Machine-learning estimates, not calculations

rock salt-type LiF (110)–Zr (0001) interface
functional: estimated r2SCAN+rVV10
remark: this method failed a lab check: a work of adhesion's change between two substrates
ideal work of separation (W<sub>sep</sub>): 0.8 J m-2

tetragonal NbAs (001) on top of tetragonal PdHg (101)
functional: estimated r2SCAN+rVV10
separation work: 3.07 J m-2

cubic V<sub>3</sub>Sn (100) on top of tetragonal ZnGeP<sub>2</sub> (100)
functional: estimated r2SCAN+rVV10
remark: this method failed a lab check: work of separation
separation work: 2.77 J m-2

Pnma HfSi(110) on I41/a CaZnF4(001)
functional: estimated r2SCAN+rVV10
remark: this method failed a lab check: work of separation
separation work: 1.28 J m-2

orthorhombic perovskite NaMgF<sub>3</sub> (001) on top of orthorhombic MoO<sub>3</sub> (100)
functional: estimated r2SCAN+rVV10
separation work: 0.2 J m-2

I4/mcm Mo2B(101) on Fd-3m HfMo2(110)
functional: estimated r2SCAN+rVV10
separation work: 6.05 J m-2

hexagonal Zr (0001) on top of orthorhombic Ba<sub>2</sub>ZnSb<sub>2</sub> (110)
functional: estimated r2SCAN+rVV10
remark: this method failed a lab check: work of separation
separation work: 1.25 J m-2

tetragonal TaAs (001) on top of cubic RuGe (100)
functional: estimated r2SCAN+rVV10
remark: this method failed a lab check: work of separation
separation work: 4.8 J m-2

P42/nmc ZrO2(100) on Pnna SnWO4(010)
functional: estimated r2SCAN+rVV10
separation work: 1.02 J m-2

tetragonal MoO<sub>2</sub> (001) on top of hexagonal Dy (10-11)
functional: estimated r2SCAN+rVV10
separation work: 3.87 J m-2

rhombohedral MoB2-type MoB<sub>2</sub> (10−14)–La (001) interface
functional: estimated r2SCAN+rVV10
remark: this method has passed no lab check, and failed one on pairs that react
ideal work of separation (W<sub>sep</sub>): 2.79 J m-2

hexagonal VB<sub>2</sub> (10-12) on top of fcc Ni (110)
functional: estimated r2SCAN+rVV10
separation work: 4.05 J m-2